Estimates for ideal, clean interfaces

At the estimated r²SCAN+rVV10 level, Ir(001) on TaN(10−11) (ε-TaN structure) (remark: this method has passed no lab check, and failed one on pairs that react) shows a work of separation of 4.35 J/m2.

At the estimated r²SCAN+rVV10 level, P42/mnm RuO2(110) on Im-3m Ir3Ge7(100) shows a work of separation of 2.2 J/m2.

At the estimated r²SCAN+rVV10 level, P63/mmc AuSn(0001) on Im-3m K(110) shows a work of separation of 1.16 J/m2.

According to estimated r²SCAN+rVV10, a Pm-3m SrTiO3(100)/F-43m ZnS(100) stack has a work of separation of 1.23 J/m2.

According to estimated r²SCAN+rVV10, an Im-3m Mo(110)/P42/mnm IrO2(100) stack has a work of separation of 5.05 J/m2.

According to estimated r²SCAN+rVV10, a Cmcm ScGe(001)/I-42d AgGaS2(110) stack (remark: this method failed a lab check: work of separation) has a work of separation of 1.52 J/m2.

At the estimated r²SCAN+rVV10 level, Sr(001) on YVO4(100) (zircon structure) (remark: this method failed a lab check: a work of adhesion's change between two substrates) shows a work of separation of 1.1 J/m2.

According to estimated r²SCAN+rVV10, a Fm-3m YH2(110)/P42/mnm TaO2(100) stack has a work of separation of 1.86 J/m2.

According to estimated r²SCAN+rVV10, P-6m2 ZrTe(10-10) on Im-3m Fe(100) has a work of separation of 1.58 J/m2.

According to estimated r²SCAN+rVV10, a P63/mmc Nb2GaC(0001)/Fd-3m YIr2(110) stack has a work of separation of 5.3 J/m2.

According to estimated r²SCAN+rVV10, an I4/mmm Sr4As2O(001)/C2/c GdNbO4(110) stack has a work of separation of 1.37 J/m2.

According to estimated r²SCAN+rVV10, a Fm-3m Na2Se(110)/C2/m Lu2Si2O7(010) stack has a work of separation of 1.19 J/m2.